Properties predicted by machine learning for real and hypothetical materials:

Calculations on Bi solute in Ag at 550 K with ML-DFT-r2SCAN yield a Gibbs energy of GB segregation of -0.33 eV.
Calculations on Nb in Co at 550 K with ML-DFT-r2SCAN yield a Gibbs energy of GB segregation of -0.55 eV.
Calculations on Re solute in Cu at 750 K with ML-DFT-r2SCAN yield a Gibbs energy of GB segregation of -0.26 eV.
With ML-DFT-r2SCAN, we obtain for La in Al at 800 K a Gibbs energy of GB segregation of -1.79 eV.
With ML-DFT-r2SCAN, we obtain for Cd solute in Al at 700 K a Gibbs energy of GB segregation of -0.37 eV.
Calculations on V in Al at 600 K with ML-DFT-r2SCAN yield a Gibbs energy of GB segregation of -0.22 eV.
Calculations on Mo solute in Ti at 800 K with ML-DFT-r2SCAN yield a Gibbs energy of GB segregation of -0.41 eV.
With ML-DFT-r2SCAN, we obtain for Mg in Al at 550 K a Gibbs energy of GB segregation of -0.32 eV.